# Neural-network predictions

OsAgLi2Cl8 in I4_1/acd, no. 142 by ML-r2SCAN+rVV10 → hole mass 2.17 m_e
SnTiFeO6 in P-42_1m, no. 113 by ML-r2SCAN+U → hole mass 1.95 m_e
CuZr3Hf2Pr2BaO15 in P2_1/c, no. 14 by ML-DFT (r2SCAN) → hole mass 10.5 m_e
NpH2Br in R-3m by ML-r2SCAN+rVV10 → hole mass 9.2 m_e
Bi3TbTe6 in Cmc21 by ML-r2SCAN+rVV10 → hole mass 0.63 m_e
ZnTiBr6·6H2O in R-3 by ML-r2SCAN+rVV10 → hole mass 4.1 m_e
KHgP3O9 in P212121 by ML-DFT (r2SCAN) → hole mass 8.7 m_e
Sr(SeH)Br in P63mc by ML-r2SCAN+rVV10 → hole mass 2.09 m_e
RuLu3O7 in Amm2, no. 38 by ML-DFT (r2SCAN) → hole mass 6.6 m_e
LiAgBr2 in I-42d by ML-DFT (r2SCAN) → hole mass 2.30 m_e
Mo2La4O11 in P4_2/n, no. 86 by ML-r2SCAN+U+rVV10 → hole mass 9.8 m_e
Lu(SH)Se in Cmc21 by ML-r2SCAN+rVV10 → hole mass 0.64 m_e
VSr7TeO12 in P1, no. 1 by ML-DFT (r2SCAN) → hole mass 23.7 m_e
KLiAgPS4 in Cm by ML-r2SCAN+rVV10 → hole mass 1.06 m_e
Cu6ScNp2Na5S10 in P2_12_12_1, no. 19 by ML-r2SCAN+rVV10 → hole mass 2.33 m_e
C2H10Cl2Br2 in P2_1/c, no. 14 by ML-r2SCAN+rVV10 → hole mass 4.2 m_e
CaY2Si3O10 in P-1 by ML-DFT (r2SCAN) → hole mass 8.4 m_e
TiCaK2O4 in Pmn2_1, no. 31 by ML-DFT (r2SCAN) → hole mass 7.7 m_e
Ba2K3B6O12F in P-1, no. 2 by ML-DFT (r2SCAN) → hole mass 14.1 m_e
HgSrTe2 in I4/mcm, no. 140 by ML-r2SCAN+rVV10 → hole mass 0.55 m_e
Mn2Cs6Br5Cl5 in Pn-3m, no. 224 by ML-DFT (r2SCAN) → hole mass 10.7 m_e
BiY4O4I in Cmmm, no. 65 by ML-r2SCAN+U → hole mass 0.46 m_e
Sn3CaO4 in P-62c, no. 190 by ML-DFT (r2SCAN) → hole mass 1.02 m_e
GeP2H30C16Br4 in P2_1/m, no. 11 by ML-r2SCAN+rVV10 → hole mass 4.7 m_e